Values estimated by a neural network for possibly hypothetical materials.

ScMg8Ag4 [I4/mmm], (110) surface by ML-r2SCAN meta-GGA → H adsorption energy (r2SCAN) -0.55 eV
NaEuFeO3 [C2/m] by ML-r2SCAN meta-GGA → estimated bandgap 0.00 eV
amorphous Si79Na12P7Ba2 oxide by ML-r2SCAN with HSE06's shift (remark: a learned potential made the glass; this method failed a lab check) → estimated band gap energy by the Tauc method 7.05 eV
Sr(001)/VC(001) by ML-r2SCAN+rVV10 (remark: this method failed a lab check) → interfacial cleavage energy 1.42 J/m²
amorphous hafnium indium oxide (Hf₀.₅₉In₀.₄₁O₁.₇₉₅) by ML-r2SCAN+rVV10 (remark: a learned potential made the glass) → formation energy per atom (E_form) -2.99 eV per atom
Zn3SeTe2 [Cc], interstitial Te by ML-HSE06 hybrid DFT (remark: further charges may be stable) → ε(+1/0) − Ev 0.42 eV
Ga4GeSb2Te [I-42m], N on Te's site by ML-HSE06 hybrid DFT (remark: further charges may be stable) → ε(0/-1) − Ev 0.00 eV
Tl5S2I [I4/mcm], (001) surface, from the bulk band edges by ML-HSE06 hybrid DFT → ionization potential 4.46 eV
Co with Mg in solid solution (900 K) by ML-r2SCAN meta-GGA → free energy of solute segregation to grain boundaries -0.50 eV
tetragonal Au₇Hg₃Fe₇HoLa₁₄ [P4mm] by ML-r2SCAN meta-GGA → B0 58 GPa
ZnCdSi2As4 [I-4], at 300 K by ML-r2SCAN meta-GGA → kL (no isotope scattering) 11.2 W/m-K
trigonal Ca₂GeSe₃ [P3̄m1] by ML-r2SCAN+rVV10 → average lattice thermal conductivity κL at 300 K without isotope scattering (Boltzmann transport equation, r2SCAN) 1.59 W/m-K